Surrogate-model predictions

| Crystal | Theory | Remark | Work of separation [J/m^2] |
|---|---|---|---|
| P4/mmm NbRu(101) on Immm LiC(011) | ML-r2SCAN+rVV10 | this method failed a lab check: work of separation | 2.09 |
| LaPt₂(110) (Fd-3m)/SrSnO₃(001) (Pnma) | ML-r2SCAN+rVV10 | this method failed a lab check: work of separation | 2.53 |
| SrMg(110) (Pm-3m)/FeNi₃(110) (Pm-3m) | ML-r2SCAN+rVV10 | - | 2.65 |
| NbAs(103) (I4₁md)/Ta₂C(0001) (P-3m1) | ML-r2SCAN+rVV10 | - | 3.84 |
| Be(0001) (P6₃/mmc)/FeB(110) (Pnma) | ML-r2SCAN+rVV10 | - | 3.63 |
| Ta₅Si₃(110) (I4/mcm)/IrAs₃(110) (Im-3) | ML-r2SCAN+rVV10 | this method failed a lab check: work of separation | 3.82 |
| Pnnm Ti2Se(100) on P63/mmc Zn(0001) | ML-r2SCAN+rVV10 | - | 2.32 |
| Ta₂C(0001) (P-3m1)/Mn₂Au(110) (I4/mmm) | ML-r2SCAN+rVV10 | - | 4 |
| Fddd Ag2SO4(001) on Pnnm FeAs2(010) | ML-r2SCAN+rVV10 | - | 1.34 |
| SiS₂(010) (Ibam)/NaN₃(01-12) (R-3m) | ML-r2SCAN+rVV10 | - | 0.21 |
| SrMg₂Sb₂(0001) (P-3m1)/GaF₃(11-20) (R-3c) | ML-r2SCAN+rVV10 | - | 0.95 |
| Mo₃B₂(110) (P4/mbm)/GaP(110) (F-43m) | ML-r2SCAN+rVV10 | this method failed a lab check: work of separation | 3.09 |
| Pd(100) (Fm-3m)/NbSb₂(10-1) (C2/m) | ML-r2SCAN+rVV10 | - | 2.6 |
| Rh(111) on a V₂O₅(001) substrate | ML-r2SCAN+rVV10 | this method failed a lab check: a work of adhesion's change between two substrates | 1 |
| Pm-3m SrTiO3(110) on Fm-3m K2PtCl6(110) | ML-r2SCAN+rVV10 | - | 0.37 |
| Tl(10-10) (P6₃/mmc)/CuAl₂(101) (I4/mcm) | ML-r2SCAN+rVV10 | - | 1.22 |
| Zn₂V₂O₇(110) (C2/m)/PrNbO₄(22-1) (C2/c) | ML-r2SCAN+rVV10 | - | 1.59 |
| R-3m MoB2(01-12) on P-3m1 TiSe2(0001) | ML-r2SCAN+rVV10 | - | 1.4 |
| Ta₂AlC(0001) (P6₃/mmc)/NdCd(111) (Pm-3m) | ML-r2SCAN+rVV10 | - | 3.28 |
| ZrB₂(10-11) (P6/mmm)/YbIn(111) (Pm-3m) | ML-r2SCAN+rVV10 | - | 2.61 |
| Im-3m Li(111) on P-3m1 Pr2O3(0001) | ML-r2SCAN+rVV10 | this method failed a lab check: work of separation | 1.04 |
| YSb(100) (Fm-3m)/Cu₁₅Si₄(100) (I-43d) | ML-r2SCAN+rVV10 | - | 1.62 |
| V₃B₄(001) (Immm)/CdS(10-10) (P6₃mc) | ML-r2SCAN+rVV10 | this method failed a lab check: work of separation | 1.91 |
| LaCd(110) (Pm-3m)/ZrO₂(100) (P4₂/nmc) | ML-r2SCAN+rVV10 | this method failed a lab check: work of separation | 1.38 |